In place of calculations or measurements, all entries below give a machine-learned model's estimate of what the named method would yield. Some random noise has been added.

If you need the binding energy of the complex (positive if bound) for neutral pair from neutral constituents for a pair made of a substitutional platinum atom and a substitutional platinum atom in silicon-I, ML-predicted DFT-HSE06 gives 0.2 eV.
Question: For the Pd(001)/YTaO$_4$(010) stack with an amount of Cl equivalent to 1/4 ML between the layers (remark: this method failed a lab check: a work of adhesion's change between two substrates), what is the work of separation (relaxed separated slabs minus the joined interface, per unit area, with the impurity on its preferred side) in ML-predicted r2SCAN+rVV10? Answer: 0.4 J/m2.
The ML-predicted DFT-HSE06 result for the incremental interstitial binding energy of an interstitial N atom attached to a monovacancy with one Se substituted in its first shell in diamond cubic Si (Fd$\bar{3}$m, no. 227) (remark: all defects neutral) is 4.46 eV.
What does ML-predicted DFT-HSE06 give for the binding energy (positive if they attract) (between neutral defects) of the Ca$_{\mathrm{Si}}$–Pt$_{\mathrm{Si}}$ center in zinc-blende Si$_{0.5}$Ge$_{0.5}$ (F$\bar{4}$3m, No. 216, alloy with ordered site occupancy)? 0.8 eV.
For W(110) deposited over an amount of B equivalent to 0.17 ML on NaF(001) (remark: this method failed a lab check: a work of adhesion's change between two substrates), the relaxed separation work (lower of the values for leaving the impurity on the film or on the substrate) at the ML-predicted r2SCAN+rVV10 level of theory is 0.69 J/m2.
For reference, the ML-predicted DFT-HSE06 pair binding energy (energy cost of separating the pair) for neutral pair from neutral constituents for a defect pair of substitutional La and a C interstitial (La_Si–C_i) in Si is 1.6 eV.
Note on a layer of W(110) on a substrate of LaOBr(001) with Zr at a coverage of 0.42 ML sandwiched between them (remark: not checked against measurements): film-substrate work of separation (including relaxation, with the impurity remaining on the surface where it is more stable) with ML-predicted DFT-r2SCAN is 0.6 J/m2.
Modelling a defect pair of platinum replacing silicon and a chromium interstitial in 4H-silicon carbide (P6_3mc, #186) with ML-predicted DFT-HSE06, one finds that the pair binding energy (neutral pair from neutral constituents, positive means attraction) is 4.03 eV.
In the case of an Y–C defect pair (Y(Ti)–C(Ti)) in anatase TiO2 (I4_1/amd, tetragonal), the binding energy (positive if they attract) (between neutral defects) from ML-predicted DFT-HSE06 is about 0.6 eV.
With ML-predicted DFT-r2SCAN, the relaxed work of separation (impurity left on the energetically preferred surface) for Ag(001) in contact with TiN(001) across an interface containing 6.2e14 Cl atoms per square centimetre (remark: not checked against measurements) is 0.7 J/m2.
